Estimates for ideal, clean interfaces

Q: What does ML-estimated r2SCAN+rVV10 give for Fd-3m PrMg2(100) on P63/mmc Ho(0001)?
A: The work of separation is 2.25 J/m².

Task: estimate the ML-estimated r2SCAN+rVV10 result for A15 W(110) deposited on orthorhombic Zr2Se(100).
Answer: work of separation 2.82 J/m²

Q: What does ML-estimated r2SCAN+rVV10 give for hexagonal Tc(10-10) deposited on rhombohedral InF3(10-11) (remark: this method failed a lab check: work of separation)?
A: The work of separation is 1.81 J/m².

Task: estimate the ML-estimated r2SCAN+rVV10 result for I4/mmm Pt2Si(100) on Fm-3m HgF2(100) (remark: this method failed a lab check: work of separation).
Answer: work of separation 2.14 J/m²

Q: What does ML-estimated r2SCAN+rVV10 give for hexagonal ZrB2(11-20) deposited on cubic ScB12(110)?
A: The work of separation is 4.47 J/m².

Q: What does ML-estimated r2SCAN+rVV10 give for tetragonal Ti5Si4(101) deposited on cubic HfRu(110)?
A: The work of separation is 3.83 J/m².

Task: estimate the ML-estimated r2SCAN+rVV10 result for Fd-3m Si(110) on Imma Ca3GeO(121).
Answer: work of separation 1.89 J/m²

Task: estimate the ML-estimated r2SCAN+rVV10 result for cubic RbAu(110) deposited on cubic BaO(100).
Answer: work of separation 0.45 J/m²